Machine-learning estimates, not calculations

ML-estimated HSE06 predicts that a Re_Hf-Ti_Hf pair in m-hafnia (remark: shallow levels aren't counted) has a transition level above valence band (+2/+1) of 2.62 eV.

ML-estimated HSE06 gives an O_Te-Vac_Te pair in zinc telluride (ZnTe) (remark: shallow levels aren't counted) a transition level above valence band (+2/0) of 1 eV.

ML-predicted HSE06 predicts that a Ta_W-Mnᵢ pair in 2H-tungsten diselenide [P6₃/mmc] (remark: shallow levels aren't counted) has a transition level above valence band (+1/0) of 1.23 eV.

surrogate HSE06 predicts that a Ta_Zr-Naᵢ pair in monoclinic zirconium dioxide (remark: shallow levels aren't counted) has a transition level above valence band (+1/0) of 4.93 eV.

surrogate HSE06 predicts that a Sb_Si-Coᵢ pair in silicon (Si) (remark: shallow levels aren't counted) has a transition level above valence band (+2/+1) of 0.74 eV.

ML-HSE06 predicts that a Na_Ga-Na_Ga pair in gallium nitride (GaN) (remark: shallow levels aren't counted) has a transition level above valence band (-1/-2) of 1.41 eV.

ML-predicted HSE06 predicts that a Hf_Zr-Na_Si pair in zircon-type ZrSiO₄ (remark: shallow levels aren't counted) has a transition level above valence band (0/-1) of 1.45 eV.

ML-HSE06 predicts that an Y_Zr-Vac_Hf pair in ordered Hf₀.₅Zr₀.₅O₂ [Pc] (atomically ordered alloy) (remark: shallow levels aren't counted) has a transition level above valence band (-1/-2) of 1.87 eV.

estimated HSE06 gives a Pt_C-Si_C pair in 4H-silicon carbide (remark: shallow levels aren't counted) a transition level above valence band (-1/-2) of 3.03 eV.

ML-HSE06 gives a Fe_In-Y_In pair in cubic indium(III) oxide (remark: shallow levels aren't counted) a transition level above valence band (0/-1) of 2.49 eV.

ML-estimated HSE06 predicts that N on O's site next to S on O's site in rutile TiO2 [P42/mnm] (remark: shallow levels aren't counted) has a transition level above valence band (+5/+1) of 1.56 eV.

ML-estimated HSE06 predicts that B-site Sr neighboring B-site Zn in h-BN (remark: shallow levels aren't counted) has a transition level above valence band (0/-1) of 2.36 eV.

surrogate HSE06 gives a Liᵢ-Mnᵢ pair in 2H-molybdenum disulphide (remark: shallow levels aren't counted) a transition level above valence band (+2/+1) of 0.92 eV.

estimated HSE06 predicts that an As_Ti-Zn_Sr pair in tetragonal STO (remark: shallow levels aren't counted) has a transition level above valence band (+1/-1) of 2.96 eV.

ML-HSE06 gives Hf on Al's site next to interstitial Cl in rhombohedral LaAlO3 [R-3c] (remark: shallow levels aren't counted) a transition level above valence band (+1/0) of 2.98 eV.

ML-HSE06 predicts that a F_O-I_O pair in rutile tin dioxide [P4₂/mnm] (remark: shallow levels aren't counted) has a transition level above valence band (+4/+2) of 0.1 eV.

estimated HSE06 predicts that an Al_Si-Se_N pair in β-silicon nitride [P6₃/m] (remark: shallow levels aren't counted) has a transition level above valence band (+1/0) of 0.22 eV.